Machine-learning estimates, not calculations

Calculations on the Co–N complex (Co_{i}–N_{O}) in corundum (Al2O3) with ML-HSE06 yield a binding energy Eb (energy cost of separating the pair) for N_{O}[2+] + Co_{i}[2+] -> (N_{O}-Co_{i})[4+] of -0.45 eV. With ML-estimated HSE06, we obtain for N on O's site next to P on La's site in hexagonal La2O3 in P-3m1 a binding energy Eb (energy cost of separating the pair) for N_{O}[−] + P_{La}[3−] -> (N_{O}-P_{La})[4−] of 0.06 eV. Calculations on the Si–K complex (Si_{Ga}–K_{In}) in CuAu-I ordered In0.5Ga0.5As (ordered alloy) with surrogate HSE06 yield a binding energy Eb (energy cost of separating the pair) for n-type limit, EF = Ec of 0.66 eV. With ML-predicted HSE06, we obtain for the F–C complex (F_{i}–C_{Zr}) in baddeleyite (O2Zr) a binding energy Eb (energy cost of separating the pair) for C_{Zr}[0] + F_{i}[0] -> (C_{Zr}-F_{i})[0] of 1.1 eV. Calculations on Ca on Ga's site next to Cu on Ga's site in wurtzite GaN in P63mc with surrogate HSE06 yield a binding energy Eb (energy cost of separating the pair) for neutral pair from neutral constituents of 0.66 eV. Calculations on the F–Y complex (F_{i}–Y_{Ga}) in monoclinic Ga2O3 with ML-predicted HSE06 yield a binding energy Eb (energy cost of separating the pair) for Y_{Ga}[0] + F_{i}[0] -> (Y_{Ga}-F_{i})[0] of 0.62 eV. Calculations on the K–Hf complex (K_{i}–Hf_{Sc}) in cubic O3Sc2 in Ia-3 with ML-predicted HSE06 yield a binding energy Eb (energy cost of separating the pair) for neutral pair from neutral constituents of 0.95 eV. With ML-predicted HSE06, we obtain for the Si–F complex (Si_{Sn}–F_{O}) in rutile O2Sn in P42/mnm a binding energy Eb (energy cost of separating the pair) for p-type limit, EF = Ev of 0.06 eV. With ML-estimated HSE06, we obtain for the W–H complex (W_{Si}–H_{C}) in 4H-CSi in P63mc a binding energy Eb (energy cost of separating the pair) for H_{C}[0] + W_{Si}[+] -> (H_{C}-W_{Si})[+] of 2.48 eV. With surrogate HSE06, we obtain for the Ti–B complex (Ti_{W}–B_{W}) in tungstenite (S2W) in P63/mmc a binding energy Eb (energy cost of separating the pair) for B_{W}[−] + Ti_{W}[0] -> (B_{W}-Ti_{W})[−] of 0.43 eV. With ML-estimated HSE06, we obtain for B on Zn's site next to interstitial Fe in InGaZnO4 in P2/m (an ordered alloy) a binding energy Eb (energy cost of separating the pair) for B_{Zn}[+] + Fe_{i}[2+] -> (B_{Zn}-Fe_{i})[3+] of 0.16 eV. Calculations on Cu on Ga's site next to interstitial Co in zinc-blende GaAs in F-43m with estimated HSE06 yield a binding energy Eb (energy cost of separating the pair) for n-type limit, EF = Ec of 0.89 eV.